{"compound": "Ba1 Nb1 O6 Pr1 Sr1", "space_group": "P2₁", "method": "ML-r2SCAN+rVV10", "G-modulus [GPa]": 61}
{"compound": "As4 Co4 Cu6 K2 O19", "space_group": "P1̄", "method": "ML-r2SCAN+U", "bulk modulus K [GPa]": 95}
{"compound": "a-Si₀.₇₇Y₀.₂₃O₁.₈₈₅", "method": "ML-r2SCAN meta-GGA", "remark": "a learned potential made the glass", "per-atom formation energy [eV/atom]": -3.10}
{"compound": "NaSbO₃/KTaO₃ heterostructure, strained to CaZr₀.₅Ge₀.₅O₃ (001)", "method": "an ML model of a dielectric-dependent hybrid + spin-orbit coupling", "remark": "this method failed a lab check", "VBO (NaSbO₃ relative to KTaO₃) [eV]": -0.62}